ML-r²SCAN gives Y$_3$AgGeS$_7$ in P6$_3$, hexagonal an energy of the next conduction band above the lowest one of 0.30 eV. ML-r2SCAN+rVV10 gives CsRbAu$_2$O$_2$ in Amm2, orthorhombic an energy of the next conduction band above the lowest one of 0.61 eV. ML-r2SCAN+rVV10 predicts that Ni$_4$H$_{17}$N$_8$O$_4$AsS$_2$ in P$\bar{1}$, triclinic has an energy of the next conduction band above the lowest one of 0.18 eV. ML-r2SCAN+rVV10 gives C$_{10}$H$_{16}$N$_2$O$_8$Pd in P1, triclinic an energy of the next conduction band above the lowest one of 0.25 eV.